Estimates for ideal, clean interfaces

1. film of BaGeF₆(101̄0) [R3̄m] on HfZrO₄(001) [P1̄] [baddeleyite (001)]: ML-estimated r²SCAN+rVV10 work of separation 0.69 J/m^2
2. Cmc21 WP2(021) on I4/m Hf5Te4(110): ML-estimated r²SCAN+rVV10 work of separation 1.3 J/m^2